{"formula": "AgPdPt2S (silver palladium platinum sulfide)", "sg": "P-6", "xc": "ML-r²SCAN", "bulk modulus [GPa]": 159}
{"formula": "Mg3Ga6As8 (magnesium gallium arsenide)", "sg": "Pmm2", "case": "Ga(As), under the most favorable growth conditions for the defect", "xc": "ML-r²SCAN with HSE06 band edges", "remark": "further charges may be stable", "formation energy with Fermi level in mid gap [eV]": 1.7}
{"formula": "Sn5CO5", "sg": "Cm", "xc": "ML-r²SCAN", "electronic permittivity by r2SCAN": 6.2}
{"formula": "melt-quenched amorphous AlSi (atomic ratio Al:Si = 70:30)", "xc": "ML-r²SCAN+rVV10", "remark": "a learned potential made the glass", "Young's modulus [GPa]": 88}
{"formula": "CaSr electrode on HfO2, with 4.5 interfacial O atoms per nm²", "xc": "ML-r²SCAN", "remark": "a learned potential made the glass", "unrelaxed work of separation [J/m²]": 3.1}
{"formula": "C20H22CdSr8O6", "sg": "P-1", "xc": "ML-r²SCAN+rVV10", "hole mass [m_e]": 6}
{"formula": "Pt3Pb on ZnO(10-10)", "xc": "ML-r²SCAN", "interface energy [J/m²]": 0.8}
{"formula": "NaYHfS4 (sodium yttrium hafnium sulfide)", "sg": "P21/m", "case": "(10-1) surface, from the bulk band edges", "xc": "ML-r²SCAN+rVV10", "ionization energy [eV]": 5.6}
{"formula": "Al24AsP(0001) slab", "sg": "P63/m", "xc": "ML-RPBE", "adsorption energy of N by RPBE [eV]": -1.0}
{"formula": "GeTe(100) (Fm-3m) on top of CuBSe2(110) (I-42d)", "xc": "ML-r²SCAN+rVV10", "remark": "this method failed a lab check", "work of separation [J/m²]": 0.3}
{"formula": "CMgO3", "sg": "R-3c", "case": "Al(Mg)", "xc": "ML-DD-RSH-CAM", "remark": "further charges may be stable", "transition level above valence band (+1/0) [eV]": 8.2}
{"formula": "In6MoO12 (indium molybdenum oxide)", "sg": "R-3", "case": "V(In)^{0}, In-rich", "xc": "ML-r²SCAN", "formation energy [eV]": 7.5}
{"formula": "SrRuO3(100) (Pnma) on CsAuCl3(112) (I4/mmm)", "xc": "ML-r²SCAN+rVV10 with HSE06 band edges", "remark": "this method failed a lab check", "electron barrier [eV]": 0.0}
{"formula": "C5H3RhSr8NaO2", "sg": "C2/c", "xc": "ML-HSE", "predicted band gap [eV]": 0.1}
{"formula": "La2O5Si", "sg": "C2/c", "xc": "ML-r²SCAN", "mean linear thermal expansion at 300 K [ppm/K]": 6}
{"formula": "BGe14MnO45Se7", "sg": "P-1", "xc": "ML-r²SCAN+U and HSE06", "electronic permittivity": 3.5}
{"formula": "amorphous ScNO4 on GaN", "xc": "ML-r²SCAN with hybrid band edges", "remark": "a learned potential made the glass; this method failed a lab check", "electron barrier [eV]": 2.1}
{"formula": "ScTa3N6 (scandium tantalum nitride)", "sg": "P21/m", "xc": "ML-r²SCAN", "electronic permittivity": 12}
{"formula": "LaHfAs (lanthanum hafnium arsenide)", "sg": "P4/nmm", "xc": "ML-r²SCAN", "bulk modulus [GPa]": 83}
{"formula": "MgCrIrSe4 (magnesium chromium iridium selenide)", "sg": "Imma", "case": "(101) surface", "xc": "ML-r²SCAN", "surface energy [J/m2]": 0.8}
{"formula": "Be6C4OSc2", "sg": "R-3m", "xc": "ML-HSE", "electronic permittivity": 8.0}
{"formula": "CrO3Sb", "sg": "R-3", "case": "at T = 300 K", "xc": "ML-r²SCAN+U", "isotopically pure lattice thermal conductivity [W/(m K)]": 27}
{"formula": "CdCo2O4 (cadmium cobalt oxide)", "sg": "C2/m", "case": "temperature: 300", "xc": "ML-r²SCAN", "mean lattice thermal conductivity with one isotope of each element at 300 K by the Boltzmann equation in r2SCAN [W/(m K)]": 21}
{"formula": "HfFe4Mg8 intermetallic", "sg": "I4/mmm", "case": "(105) surface", "xc": "ML-r²SCAN", "work function [eV]": 3.7}